Throughout this document, values are a machine-learned model's estimates of what the named functional would produce, not calculations or measurements. Some random noise has been added.

Surrogate HSE06 predicts the neutral binding energy (referenced to the two isolated neutral defects, positive if pairing is favoured) for the 1NN complex of the Na_i defect with one As atom in place of a host Ge atom in SiGe, ordered as zinc blende (the real alloy is random) to be 0.48 eV.
When the N interstitial at the interface that Si(111) forms with ErAu (remark: an idealized interface) is treated with surrogate r2SCAN, the interface segregation energy is -1.87 eV.
Modelling a pair of adjacent defects in SiGe (F-43m) comprising one Br atom in place of a host Si atom and the Pt-on-Ge substitution (remark: all defects neutral) with surrogate HSE06, one finds that the pairwise binding energy is about 1.8 eV.
If surrogate HSE06 is used for Ni at a site normally held by Zr as a nearest neighbour of one Ni atom in an interstitial position in ZrO2, the resulting neutral complex binding energy is 5.1 eV.
